BeH6K4 (space group Cc, #9) was studied in ML-DFT (r2SCAN), where its splitting between the lowest and second-lowest conduction bands equals 0.13 eV. Ba2F8Tc (space group Cm, #8) was studied in ML-DFT (r2SCAN), where its splitting between the lowest and second-lowest conduction bands equals 0.08 eV. Within ML-DFT (r2SCAN), CrO6SrTe (space group P312, #149) is found to have a splitting between the lowest and second-lowest conduction bands of 1.46 eV. Within ML-r2SCAN+rVV10, Fr2Cs2Rb3NaBr8 (space group Pmm2) is found to have a splitting between the lowest and second-lowest conduction bands of 0.82 eV. α-cesium pentaborate was studied in ML-DFT (r2SCAN), where its splitting between the lowest and second-lowest conduction bands equals 0.60 eV. Ag2GaMg4S8Sc (space group Cmmm, #65) was studied in ML-r2SCAN+rVV10, where its splitting between the lowest and second-lowest conduction bands equals 0.32 eV. Within ML-DFT (r2SCAN), Cd4Cs6Ge6O19 (space group R-3, #148) is found to have a splitting between the lowest and second-lowest conduction bands of 1.45 eV. C10H9N3O3 (space group P-1, #2) was studied in ML-r2SCAN+rVV10, where its splitting between the lowest and second-lowest conduction bands equals 0.06 eV. Within ML-DFT (r2SCAN), AgF18Na2V3 (space group P1, #1) is found to have a splitting between the lowest and second-lowest conduction bands of 0.00 eV. Zn2OSe (space group I-42d) was studied in ML-DFT (r2SCAN), where its splitting between the lowest and second-lowest conduction bands equals 2.77 eV. Within ML-r2SCAN+rVV10, NiRb2Te7Tl2 (space group P-31c, #163) is found to have a splitting between the lowest and second-lowest conduction bands of 0.09 eV. Within ML-DFT (r2SCAN), K2PdO2 (space group Immm) is found to have a splitting between the lowest and second-lowest conduction bands of 2.28 eV. Within ML-DFT (r2SCAN), Ba2CuO7V (space group P-1, #2) is found to have a splitting between the lowest and second-lowest conduction bands of 0.30 eV. Within ML-DFT (r2SCAN), lithium digermanate (space group Pbcn, #60) is found to have a splitting between the lowest and second-lowest conduction bands of 0.75 eV. Within ML-DFT (r2SCAN), AgOSe2SrY (space group Cmcm, #63) is found to have a splitting between the lowest and second-lowest conduction bands of 0.26 eV. antimony tetroxide (space group P2_1/c, #14) was studied in ML-DFT (r2SCAN), where its splitting between the lowest and second-lowest conduction bands equals 0.13 eV. C8H8Cl4N4Zn (space group Cmcm, #63) was studied in ML-r2SCAN+rVV10, where its splitting between the lowest and second-lowest conduction bands equals 0.01 eV. AgSe3SrY (space group Cmcm, #63) was studied in ML-r2SCAN+rVV10, where its splitting between the lowest and second-lowest conduction bands equals 0.14 eV. K5O5Sb (space group C2, #5) was studied in ML-DFT (r2SCAN), where its splitting between the lowest and second-lowest conduction bands equals 2.45 eV. Within ML-DFT (r2SCAN), AuCa2P (space group P1, #1) is found to have a splitting between the lowest and second-lowest conduction bands of 0.62 eV. AsBr6Fr3 (space group P2_1/c, #14) was studied in ML-r2SCAN+rVV10, where its splitting between the lowest and second-lowest conduction bands equals 0.00 eV. Ga3Hf4NaO13 (space group P-1, #2) was studied in ML-DFT (r2SCAN), where its splitting between the lowest and second-lowest conduction bands equals 0.80 eV. C15H20Cl2NFe (space group P-1, #2) was studied in ML-r2SCAN+rVV10, where its splitting between the lowest and second-lowest conduction bands equals 0.18 eV. Within ML-r2SCAN+rVV10, GeSSe3W (space group P-6m2, #187) is found to have a splitting between the lowest and second-lowest conduction bands of 0.55 eV.